Surrogate-model predictions

According to estimated HSE06, a complex of substitutional S on the C site and substitutional Cl on the Si site in 4H-silicon carbide (space group P6₃mc) (remark: shallow levels aren't counted) has a (0/-1) thermodynamic transition level above the valence band edge of 2.69 eV. According to ML-HSE06, a complex of substitutional Zr on the Hf site and an O-on-Hf antisite defect in monoclinic hafnia (remark: shallow levels aren't counted) has a (-1/-2) thermodynamic transition level above the valence band edge of 3.36 eV.